Estimated by a model fitted to DFT

## film of Sr2Nb2O7(010) (Cmc2_1) on BiTaO4(010) (Pnna)
ML-r2SCAN+rVV10 results
work of separation W_sep: 0.71 J m-2

## film of Cu3Au(100) (Pm-3m) on Pd7Se4(010) (P2_12_12)
ML-r2SCAN+rVV10 results
work of separation W_sep: 2.72 J m-2

## film of Ta2C(0001) (P-3m1) on SrSi6N8(010) (Imm2)
ML-r2SCAN+rVV10 results
remark: this method failed a lab check: work of separation
work of separation W_sep: 3.34 J m-2

## Pm-3m ZrIr3(100) on P63/mmc Mg(0001)
ML-r2SCAN+rVV10 results
work of separation W_sep: 4.06 J m-2

## film of Cr2AlC(0001) (P6_3/mmc) on Ag2SO4(001) (Fddd)
ML-r2SCAN+rVV10 results
remark: this method failed a lab check: work of separation
work of separation W_sep: 2.33 J m-2

## Fd-3m HfMo2(110) on F-43m InSb(110)
ML-r2SCAN+rVV10 results
remark: this method failed a lab check: work of separation
work of separation W_sep: 2.62 J m-2

## film of Mo5Si3(101) (I4/mcm) on Mg(0001) (P6_3/mmc)
ML-r2SCAN+rVV10 results
work of separation W_sep: 2.37 J m-2

## Fm-3m Cu(111) on Cmcm BaZnOS(110)
ML-r2SCAN+rVV10 results
remark: this method failed a lab check: work of separation
work of separation W_sep: 1.35 J m-2

## film of NbAs(101) (I4_1md) on TiRu(100) (Pm-3m)
ML-r2SCAN+rVV10 results
work of separation W_sep: 3.88 J m-2

## film of Li(110) (Im-3m) on Ba2ZnAs2(110) (Ibam)
ML-r2SCAN+rVV10 results
remark: this method failed a lab check: work of separation
work of separation W_sep: 0.8 J m-2

## film of Pt(111) (Fm-3m) on Ru2Si(010) (Pnma)
ML-r2SCAN+rVV10 results
work of separation W_sep: 4.54 J m-2

## SiC(10−10) (4H structure)–Tl(0001) interface
ML-r2SCAN+rVV10 results
remark: this method failed its lab check
work of separation W_sep: 1.56 J m-2

## film of TiTe2(0001) (P-3m1) on ThO2(111) (Fm-3m)
ML-r2SCAN+rVV10 results
remark: this method failed a lab check: work of separation
work of separation W_sep: 0.62 J m-2

## NbN(110) (rock salt structure)–Pd(001) interface
ML-r2SCAN+rVV10 results
remark: this method has passed no lab check, and failed one on pairs that react
work of separation W_sep: 3.59 J m-2

## Pm-3m HfRu(111) on Fm-3m Cu(100)
ML-r2SCAN+rVV10 results
work of separation W_sep: 3.59 J m-2

## film of CoSi(111) (P2_13) on HfTe2(0001) (P-3m1)
ML-r2SCAN+rVV10 results
work of separation W_sep: 1.17 J m-2